| compound | theory | remark | result |
|---|---|---|---|
| P63/mmc LiO(11-20) on Fd-3m C(110), fit 2 | ML-r2SCAN+rVV10 with HSE06 band edges | - | valence band offset of LiO with respect to C -0.48 eV |
| Sr<sub>2</sub>NI(10-11)/Bi<sub>2</sub>SiO<sub>5</sub>(100) heterojunction | ML-r2SCAN+rVV10 with HSE06 band edges | - | valence band offset of Sr<sub>2</sub>NI with respect to Bi<sub>2</sub>SiO<sub>5</sub> 2.31 eV |
| Ar(111)/HgCdTe<sub>2</sub>(001) [zincblende (100)] heterojunction | ML-r2SCAN+rVV10 with HSE06 band edges | - | valence band offset of Ar with respect to HgCdTe<sub>2</sub> -5.87 eV |
| R-3m TlBiS2(01-12) on P3221 SiO2(10-10) | ML-r2SCAN+rVV10 with HSE06 band edges | - | valence band offset of TlBiS<sub>2</sub> with respect to SiO<sub>2</sub> 3.79 eV |
| HfO<sub>2</sub>(011) (Pbca)/LiBr(110) heterojunction | ML-r2SCAN+rVV10 with HSE06 band edges | - | valence band offset of HfO<sub>2</sub> with respect to LiBr -0.99 eV |
| MgF<sub>2</sub>(100)/GeAsSe(001) heterojunction | ML-r2SCAN+rVV10 with HSE06 band edges | - | valence band offset of MgF<sub>2</sub> with respect to GeAsSe -5.24 eV |
| FeF<sub>2</sub>(110)/Ca<sub>2</sub>PI(10-14) heterojunction | ML-r2SCAN+rVV10 with HSE06 band edges | - | valence band offset of FeF<sub>2</sub> with respect to Ca<sub>2</sub>PI -0.84 eV |
| B(01-12)/Ga<sub>2</sub>Te<sub>5</sub>(101) heterojunction | ML-r2SCAN+rVV10 with HSE06 band edges | - | valence band offset of B with respect to Ga<sub>2</sub>Te<sub>5</sub> 0.35 eV |
| CsHgF<sub>3</sub>(110)/Si(110) heterojunction | ML-r2SCAN+rVV10 with HSE06 band edges | - | valence band offset of CsHgF<sub>3</sub> with respect to Si -1.65 eV |
| P4mm PbTiO3(100) on Immm K2PtS2(011) | ML-r2SCAN+rVV10 with HSE06 band edges | - | valence band offset of PbTiO<sub>3</sub> with respect to K<sub>2</sub>PtS<sub>2</sub> -1.35 eV |
| BaSe<sub>3</sub>(001)/AgCoO<sub>2</sub>(10-10) heterojunction | ML-r2SCAN+rVV10 with HSE06 band edges | - | valence band offset of BaSe<sub>3</sub> with respect to AgCoO<sub>2</sub> 0.17 eV |
| MgGeP<sub>2</sub>(100)/MoSe<sub>2</sub>(0001) heterojunction | ML-r2SCAN+rVV10 with HSE06 band edges | - | valence band offset of MgGeP<sub>2</sub> with respect to MoSe<sub>2</sub> -0.03 eV |
| cubic C(110)/ScN(100) heterojunction | ML-r2SCAN+rVV10 with HSE06 band edges | - | valence band offset of C with respect to ScN -1.14 eV |
| AlGa<sub>3</sub>N<sub>4</sub>(010) [wurtzite (11-20)]/Cu<sub>2</sub>ZnSnS<sub>4</sub>(001) heterojunction, coincidence cell 2 | ML-r2SCAN+rVV10 with HSE06 band edges | - | valence band offset of AlGa<sub>3</sub>N<sub>4</sub> with respect to Cu<sub>2</sub>ZnSnS<sub>4</sub> -0.93 eV |
| AgInS<sub>2</sub>(110)/cubic ZnS(110) heterojunction | ML-r2SCAN+rVV10 with HSE06 band edges | - | valence band offset of AgInS<sub>2</sub> with respect to ZnS 0.49 eV |
| PbTe(110)/CuBSe<sub>2</sub>(101) heterojunction | ML-r2SCAN+rVV10 with HSE06 band edges | - | valence band offset of PbTe with respect to CuBSe<sub>2</sub> 0.02 eV |
| TbN(100)/BaCu<sub>2</sub>Se<sub>2</sub>(001) heterojunction | ML-r2SCAN+rVV10 with HSE06 band edges | 4f levels left out | valence band offset of TbN with respect to BaCu<sub>2</sub>Se<sub>2</sub> -0.19 eV |
| Cmc21 Ag2GeS3(100) on Fm-3m CsF(110) | ML-r2SCAN+rVV10 with HSE06 band edges | - | valence band offset of Ag<sub>2</sub>GeS<sub>3</sub> with respect to CsF 1.86 eV |
| BaCl<sub>2</sub>(100)/SrN<sub>2</sub>O<sub>6</sub>(110) heterojunction, coincidence cell 2 | ML-r2SCAN+rVV10 with HSE06 band edges | - | valence band offset of BaCl<sub>2</sub> with respect to SrN<sub>2</sub>O<sub>6</sub> 1.26 eV |
| In<sub>6</sub>S<sub>7</sub>(001)/BaO<sub>2</sub>(001) heterojunction | ML-r2SCAN+rVV10 with HSE06 band edges | - | valence band offset of In<sub>6</sub>S<sub>7</sub> with respect to BaO<sub>2</sub> 0.97 eV |
| BaTe(100)/CaAgAs(10-10) heterojunction | ML-r2SCAN+rVV10 with HSE06 band edges | - | valence band offset of BaTe with respect to CaAgAs -1.79 eV |
| monoclinic HfZrO<sub>4</sub>(001) [ferroelectric hafnia (100)]/As<sub>2</sub>Te<sub>3</sub>(100) heterojunction | ML-r2SCAN+rVV10 with HSE06 band edges | - | valence band offset of HfZrO<sub>4</sub> with respect to As<sub>2</sub>Te<sub>3</sub> -3.28 eV |
| BaTe<sub>2</sub>(101)/MoSe<sub>2</sub>(0001) heterojunction | ML-r2SCAN+rVV10 with HSE06 band edges | - | valence band offset of BaTe<sub>2</sub> with respect to MoSe<sub>2</sub> 0.79 eV |
| MoO<sub>3</sub>(100)/SnO<sub>2</sub>(100) heterojunction | ML-r2SCAN+rVV10 with HSE06 band edges | - | valence band offset of MoO<sub>3</sub> with respect to SnO<sub>2</sub> -0.82 eV |
| Pnna SnWO4(100) on F-43m ScPtSb(110), fit 2 | ML-r2SCAN+rVV10 with HSE06 band edges | - | valence band offset of SnWO<sub>4</sub> with respect to ScPtSb -1.92 eV |
| SrBi<sub>2</sub>O<sub>4</sub>(100)/cubic C(110) heterojunction | ML-r2SCAN+rVV10 with HSE06 band edges | - | valence band offset of SrBi<sub>2</sub>O<sub>4</sub> with respect to C 0.17 eV |
| CuBS<sub>2</sub>(110)/hexagonal MoTe<sub>2</sub>(0001) heterojunction | ML-r2SCAN+rVV10 with HSE06 band edges | - | valence band offset of CuBS<sub>2</sub> with respect to MoTe<sub>2</sub> -0.89 eV |
| MgTe<sub>2</sub>(100)/Y<sub>3</sub>TaO<sub>7</sub>(010) heterojunction | ML-r2SCAN+rVV10 with HSE06 band edges | - | valence band offset of MgTe<sub>2</sub> with respect to Y<sub>3</sub>TaO<sub>7</sub> 2.29 eV |
| InSe(0001) (P6<sub>3</sub>/mmc)/BiCuS<sub>2</sub>(001) heterojunction | ML-r2SCAN+rVV10 with HSE06 band edges | - | valence band offset of InSe with respect to BiCuS<sub>2</sub> 0.24 eV |
| SiS<sub>2</sub>(010)/BaTe<sub>3</sub>(001) heterojunction | ML-r2SCAN+rVV10 with HSE06 band edges | - | valence band offset of SiS<sub>2</sub> with respect to BaTe<sub>3</sub> -0.72 eV |
| cubic CdSe(110)/Au<sub>2</sub>O<sub>3</sub>(010) heterojunction | ML-r2SCAN+rVV10 with HSE06 band edges | - | valence band offset of CdSe with respect to Au<sub>2</sub>O<sub>3</sub> 0.40 eV |
| RbHoSe<sub>2</sub>(0001)/InP(111)B heterojunction | ML-r2SCAN+rVV10 with HSE06 band edges | 4f levels left out | valence band offset of RbHoSe<sub>2</sub> with respect to InP -0.40 eV |